ML-r2SCAN+rVV10 predicts that Al2AgSbTeSe (Fmmm, no. 69) has a bulk modulus B of 43.0 GPa.

ML-r2SCAN+U+rVV10 predicts that Gd10Cu7O22 (Cmmm, no. 65) has a bulk modulus B of 152 GPa.

ML-r²SCAN predicts that Sr2LiTlC3O9 (I213) has a bulk modulus B of 51.5 GPa.

ML-GGA-PBEsol predicts that RuCo2S4 (I4/mmm, no. 139) has a bulk modulus B of 146 GPa.

ML-r²SCAN gives Nb2Cr3Bi6Au21 (P3, no. 143) a bulk modulus B of 103 GPa.

ML-r²SCAN predicts that La3Rh (Pnma) has a bulk modulus B of 36.8 GPa.

ML-r²SCAN gives ErTmAu2 (P21/m, no. 11) a bulk modulus B of 95 GPa.

ML-r²SCAN gives YAg (Pm-3m) a bulk modulus B of 73 GPa.